CaFeOS [Pnma] was studied in ML-HSE06, on the structure from r2SCAN, where its high-frequency dielectric constant ε_∞ equals 4.70.
Within ML-HSE06, monoclinic Ca2MnSbO6 [#11] is found to have a high-frequency dielectric constant ε_∞ of 4.25.
Within ML-r2SCAN, monoclinic Sm3Gd5O12 [#15] is found to have a high-frequency dielectric constant ε_∞ of 3.99.
orthorhombic TlTi2O5 [#55] was studied in ML-r2SCAN+U and HSE06, where its high-frequency dielectric constant ε_∞ equals 5.61.
monoclinic LiMg2ReN4 [#11] was studied in ML-r2SCAN, where its high-frequency dielectric constant ε_∞ equals 4.73.
monoclinic SbP4O12 [#4] was studied in ML-r2SCAN, where its high-frequency dielectric constant ε_∞ equals 2.95.
Within ML-PBEsol+U, Na2EuFeS4 [P3121] is found to have a high-frequency dielectric constant ε_∞ of 6.79.
Within ML-r2SCAN, Gd2HgO4 [C2/m] is found to have a high-frequency dielectric constant ε_∞ of 4.46.